At the ML-r2SCAN+rVV10 level, the CoSi$_{2}$(111)/ML BiOCl contact shows a unrelaxed work of separation of 0.26 J/m².

According to ML-r2SCAN+rVV10, the Zn(0001)/ML InSe contact has a unrelaxed work of separation of 0.35 J/m².

At the ML-r2SCAN+rVV10 level, the WSi$_{2}$(110)/ML SnSe contact shows a unrelaxed work of separation of 1.54 J/m².

According to ML-r2SCAN+rVV10, the TaN(100)/ML MoSi$_{2}$N$_{4}$ contact has a unrelaxed work of separation of 0.85 J/m².

According to ML-r2SCAN+rVV10, the W(111)/ML SnO contact has a unrelaxed work of separation of 2.26 J/m².

At the ML-r2SCAN+rVV10 level, the TiN(110)/ML MoSe$_{2}$ contact shows a unrelaxed work of separation of 1.19 J/m².

At the ML-r2SCAN+rVV10 level, the Cr(110)/ML MoS$_{2}$ contact shows a unrelaxed work of separation of 2.08 J/m².

At the ML-r2SCAN+rVV10 level, the NbS$_{2}$/ML WSi$_{2}$N$_{4}$ contact shows a unrelaxed work of separation of 0.33 J/m².

At the ML-r2SCAN+rVV10 level, the Zn(0001)/ML GeS contact shows a unrelaxed work of separation of 0.54 J/m².

At the ML-r2SCAN+rVV10 level, monolayer ZrS3 on VTe2 shows a unrelaxed work of separation of 0.30 J/m².

According to ML-r2SCAN+rVV10, the TaC(100)/ML GaS contact has a unrelaxed work of separation of 0.70 J/m².

At the ML-r2SCAN+rVV10 level, monolayer SnO on Ir(110) shows a unrelaxed work of separation of 2.95 J/m².

At the ML-r2SCAN+rVV10 level, the Au(100)/ML BiOI contact shows a unrelaxed work of separation of 0.48 J/m².

According to ML-r2SCAN+rVV10, monolayer TiS3 on Al(100) has a unrelaxed work of separation of 2.41 J/m².

At the ML-r2SCAN+rVV10 level, the Ta$_{2}$Se/ML InSe contact shows a unrelaxed work of separation of 0.30 J/m².

At the ML-r2SCAN+rVV10 level, the Cu(110)/ML GeS contact shows a unrelaxed work of separation of 1.72 J/m².

At the ML-r2SCAN+rVV10 level, the NbS$_{2}$/ML MoSSe (Se side down) contact shows a unrelaxed work of separation of 0.36 J/m².

At the ML-r2SCAN+rVV10 level, the Co(0001)/ML phosphorene contact shows a unrelaxed work of separation of 3.27 J/m².

At the ML-r2SCAN+rVV10 level, monolayer HfS2 on Tl(0001) shows a unrelaxed work of separation of 0.56 J/m².

At the ML-r2SCAN+rVV10 level, the Pb(110)/ML MoSSe (Se side down) contact shows a unrelaxed work of separation of 0.42 J/m².

According to ML-r2SCAN+rVV10, monolayer GeS on Al(110) has a unrelaxed work of separation of 1.12 J/m².

According to ML-r2SCAN+rVV10, the NiSi$_{2}$(110)/ML PtS$_{2}$ contact has a unrelaxed work of separation of 0.51 J/m².

At the ML-r2SCAN+rVV10 level, the Tl(10-10)/ML phosphorene contact shows a unrelaxed work of separation of 0.48 J/m².